ordered SrGdTa$_{0.5}$Nb$_{0.5}$TiO$_{7}$ in P$\bar{1}$, #2 was studied in ML-DFT (r2SCAN), where its bulk modulus equals 160 GPa. Within ML-r2SCAN+rVV10, Be$_{3}$N$_{4}$Zn$_{3}$ in P4mm, #99 is found to have a bulk modulus of 175 GPa. Within ML-r2SCAN+rVV10, HgInS$_{4}$Y in Imma, #74 is found to have a bulk modulus of 71 GPa. CdClSb in F$\bar{4}$3m, #216 was studied in ML-DFT (r2SCAN), where its bulk modulus equals 32.3 GPa.